Estimates, from a fitted model

# ML-estimated Young's modulus [GPa]; ML-estimated Debye temperature [K]; ML-estimated ΔH_f [eV/atom]; ML-estimated thermal conductivity [W/m·K]
CeC | 103, 290, -0.47, 11
Ti2AlC0.62N0.38 | 285, 720, -0.92, 31
B2Se | 179, 540, -0.23, 73
Zr2Ni2InBi | 157, 330, -0.62, 5.2
Ti3Si0.32Ge0.68C2 | 317, 730, -0.90, 33
Na7NbN4 (space group #205) | 73, 430, -0.48, 2.9
TaNbCr2S8 | 84, 300, -1.03, 3.8
TiSe0.0455N0.8645 | 385, 770, -1.75, 21
VCo | 187, 420, -0.18, 37
Si0.08Ge0.92S (space group #62) | 50.0, 270, -0.38, 1.6
Lu0.04Tm0.96 | 72, 190, -0.09, 11
BaNa6W6O22 | 69, 300, -2.35, 1.4
Ni0.918Yb0.102O2 | 141, 460, -1.02, 10
Rh2GaC | 204, 360, -0.31, 17
Ba3Ti3GeSe11 | 46.8, 200, -1.50, 0.47
Te3O7 | 81, 280, -1.07, 2.9